{"formula": "NZn2Ag", "sg": "P4/mmm, tetragonal", "xc": "ML-hybrid DFT (HSE06)", "estimated band gap [eV]": 0.0}
{"formula": "Ca7Cu4As3O20", "sg": "P4/mbm, tetragonal", "xc": "ML-DFT (r2SCAN)", "modulus of elasticity in shear [GPa]": 63}
{"formula": "Ca2CoRu2", "sg": "C2/c, monoclinic", "xc": "ML-DFT (r2SCAN)", "intraband plasma frequency [eV]": 2.7}
{"formula": "B3AlAs4", "sg": "P-43m, cubic", "case": "Si replacing B (SiB)", "xc": "ML-hybrid DFT (HSE06)", "remark": "further charges may be stable", "(+1/0) charge transition level above the VBM [eV]": 1.5}
{"formula": "a-(SiO2)0.424(HfO2)0.4(Ta2O5)0.176", "xc": "ML-r2SCAN with HSE06's shift", "remark": "a learned potential made the glass; this method failed a lab check", "estimated band gap energy by the Tauc method [eV]": 5.1}
{"formula": "Zn3Ga2Se6", "sg": "R3, rhombohedral", "xc": "ML-DFT (r2SCAN)", "modulus of elasticity in shear [GPa]": 27}
{"formula": "Ti (0001) on LiYF4 (112)", "xc": "ML-r2SCAN+rVV10 with HSE06 band edges", "n-type Schottky barrier [eV]": 3.2}
{"formula": "La3Ag2Al(112)", "sg": "P4/mmm, tetragonal", "xc": "ML-DFT (r2SCAN)", "r2SCAN-calculated adsorption energy E_ads for OH [eV]": -2.3}
{"formula": "Fe (110) on BeO (10−10)", "xc": "ML-r2SCAN+rVV10 with HSE06 band edges", "n-type Schottky barrier [eV]": 5.1}
{"formula": "AlAs0.375Sb0.625/In0.25Al0.75As on InP(001)", "xc": "ML-HSE06 with spin–orbit coupling", "remark": "this method failed a lab check", "VBO (AlAs0.375Sb0.625 − In0.25Al0.75As) [eV]": 0.5}
{"formula": "a-Zr39Ge16Te45", "xc": "ML-r2SCAN+rVV10", "remark": "a learned potential made the glass", "Young's modulus of elasticity [GPa]": 48}
{"formula": "CsFe3Ni2O(PO4)6", "sg": "P-31c, trigonal", "xc": "ML-r2SCAN+U", "estimated band gap [eV]": 0.0}
{"formula": "Zr2Mg14N3", "sg": "P-3m1, trigonal", "xc": "ML-DFT (r2SCAN)", "modulus of elasticity in shear [GPa]": 35}
{"formula": "Pnma SrSnO3(001) on I41md NbP(001)", "xc": "ML-r2SCAN+rVV10", "remark": "this method failed a lab check", "work of separation [J/m2]": 3.7}
{"formula": "rhombohedral LaSb5O12 (10-11)/hexagonal InGaO3 (0001) interface", "xc": "ML-r2SCAN+rVV10", "remark": "this method failed a lab check", "work of separation [J/m2]": 1.2}
{"formula": "Ga2Ta3O10(110)", "sg": "P42/mnm, tetragonal", "xc": "ML-DFT (r2SCAN)", "workfunction [eV]": 4.8}
{"formula": "Al2Si2O7", "sg": "Fd-3m, cubic", "xc": "ML-hybrid DFT (HSE06)", "clamped-ion dielectric permittivity ε(∞)": 3.3}
{"formula": "bilayer MoS2Br2", "xc": "ML-r2SCAN+rVV10", "remark": "this method failed a lab check", "work of separation [J/m2]": 0.23}
{"formula": "NbGa21Sb7RuS46", "sg": "P-1, triclinic", "xc": "ML-HSE06 with spin-orbit coupling where it matters, over all directions", "electron band mass [m_e]": 6}
{"formula": "Cd3Sn9Mo2Cl6F24", "sg": "P1", "xc": "ML-r2SCAN+U+rVV10", "E_form [eV per atom]": -2.2}
{"formula": "Fm-3m PbTe(100) on Pca21 PtGeSe(100), fit 3", "xc": "ML-r2SCAN+rVV10 with HSE06 band edges", "VBO (PbTe − PtGeSe) [eV]": 0.1}
{"formula": "Fddd Sc2Se3(001) on Fm-3m Ni(110)", "xc": "ML-r2SCAN+rVV10", "remark": "this method failed a lab check", "work of separation [J/m2]": 2.0}
{"formula": "a-(In2O3)0.408(SrO)0.521(GeO2)0.07", "xc": "ML-DFT (r2SCAN)", "remark": "a learned potential made the glass", "ε_s": 14}
{"formula": "a-As24Sb12Se64", "xc": "ML-r2SCAN+rVV10", "remark": "a learned potential made the glass", "Young's modulus of elasticity [GPa]": 16}
{"formula": "Ti5Os2In4", "sg": "Pbam, orthorhombic", "xc": "ML-r2SCAN+rVV10", "E_form [eV per atom]": -0.4}
{"formula": "CuAu(101) on AlN(10−10) (wurtzite structure)", "xc": "ML-r2SCAN+rVV10", "remark": "this method failed a lab check", "work of separation [J/m2]": 1.9}
{"formula": "GdB6 on top of AlN (0001)", "xc": "ML-DFT (r2SCAN)", "specific interface energy γ_i [J/m2]": 2.1}
{"formula": "TlAgMg2O4", "sg": "R-3m", "case": "(10-17) surface", "xc": "ML-DFT (r2SCAN)", "γ_surf [J/m2]": 1.0}
{"formula": "NbSnP", "sg": "P4/nmm, tetragonal", "case": "neutral Nb vacancy defect (VNb), Nb-rich", "xc": "ML-DFT (r2SCAN)", "E_f [eV]": 2.7}
{"formula": "amorphous SiO2/HfO2 interface modified by an oxide layer of 50 at.% Al and 50 at.% Sc on a cation basis", "xc": "ML-DFT (r2SCAN)", "remark": "a learned potential made the glass; this method failed a lab check; the HfO2 is largely crystalline", "V_th shift [V]": -0.02}
{"formula": "a-(ZnO)0.643(In2O3)0.17(ZrO2)0.187", "xc": "ML-DFT (r2SCAN)", "remark": "a learned potential made the glass", "ε_s": 16}
{"formula": "Zn3PBr2I", "sg": "Pm, monoclinic", "xc": "ML-HSEsol", "clamped-ion dielectric permittivity ε(∞)": 4.7}